Rough figures, taken from calculations and perturbed at random.

Modelling Mg0.75Hg0.25Se/CdTe0.5625S0.4375, coherently strained to (001)-oriented ZnTe with approximate HSE06+SOC, one finds that the valence band step from the second layer to the first layer is about -0.88 eV.
Applied to GaSb/In0.75Al0.1875Ga0.0625As, coherently strained to (110)-oriented GaSb, approximate HSE06+SOC gives the valence band step from the second layer to the first layer as about 0.61 eV.
For Sn0.03125Ge0.96875/Al0.375Ga0.625P0.5Sb0.5, coherently strained to (110)-oriented GaAs, approximate HSE06+SOC gives the valence band step from the second layer to the first layer as 0.47 eV.
System: β-Ga0.75Al1.25O3/β-Ga1.25Al0.75O3, coherently strained to (−201)-oriented β-Al1.25Ga0.75O3 (remark: this method failed a lab check: barrier for holes); functional: approximate dielectric-dependent hybrid+SOC; valence band step from the second layer to the first layer: 0.0 eV.
Within approximate HSE06+SOC, the valence band step from the second layer to the first layer for CdS0.375Se0.5625Te0.0625/GaSb, coherently strained to (110)-oriented GaSb comes to about -1.34 eV.
Approximate HSE06+SOC predicts the valence band step from the second layer to the first layer for InSb0.875As0.125/InSb, coherently strained to (110)-oriented InAs0.125Sb0.875 (remark: a layer has next to no gap) to be 0.02 eV.
Our approximate HSE06+SOC estimate of the valence band step from the second layer to the first layer for InP0.4375As0.5625/Ga0.125In0.875As, coherently strained to (001)-oriented InP is -0.1 eV.
For reference, the approximate HSE06+SOC valence band step from the second layer to the first layer for Ga0.5625Al0.4375N/AlN, coherently strained to (0001)-oriented AlN (remark: this method failed a lab check: barrier for holes) is about 0.4 eV.
If approximate HSE06+SOC is used for InP0.6875As0.3125/InP, coherently strained to (001)-oriented InAs0.3125P0.6875, the resulting valence band step from the second layer to the first layer is 0.0 eV.
The value we adopt for the approximate dielectric-dependent hybrid+SOC valence band step from the second layer to the first layer of YAlO3/LaAlO3, coherently strained to (001)-oriented LaAlO3 is -0.23 eV.
With the approximate HSE06+SOC functional, the valence band step from the second layer to the first layer for GaSb/GaSb0.5625As0.4375, coherently strained to (001)-oriented GaSb works out to about 0.11 eV.
The approximate HSE06+SOC value of the valence band step from the second layer to the first layer for GaAs0.5625P0.4375/Al0.375Ga0.625P on GaP(001) is about 0.78 eV.
If you need the valence band step from the second layer to the first layer for Ga0.75In0.25As/AlSb0.25As0.75, coherently strained to (001)-oriented InP, approximate HSE06+SOC gives about 0.5 eV.
Result for β-Al1.25Ga0.75O3/β-Al1.5Ga0.5O3 on β-Al1.5Ga0.5O3(−201) (remark: this method failed a lab check: barrier for holes), approximate dielectric-dependent hybrid+SOC level, valence band step from the second layer to the first layer: about -0.11 eV.
Turning to ZnTe0.625S0.375/Zn0.375Hg0.625Se, coherently strained to (001)-oriented InP, the approximate HSE06+SOC valence band step from the second layer to the first layer amounts to about 0.1 eV.
With the approximate dielectric-dependent hybrid+SOC functional, the valence band step from the second layer to the first layer for β-Ga1.75Al0.25O3/β-Al1.25In0.25Ga0.5O3, coherently strained to (−201)-oriented β-Al1.25In0.25Ga0.5O3 (remark: this method failed a lab check: barrier for holes) works out to about -0.02 eV.
For AlAs0.5625Sb0.4375/In0.25Ga0.75As0.8125Sb0.1875 on InP(001), we find the approximate HSE06+SOC valence band step from the second layer to the first layer to be -0.61 eV.
Using approximate HSE06+SOC, we find that the valence band step from the second layer to the first layer for GaSb0.25As0.75/Al0.5In0.5As, coherently strained to (110)-oriented GaAs0.625Sb0.375 is about 0.5 eV.
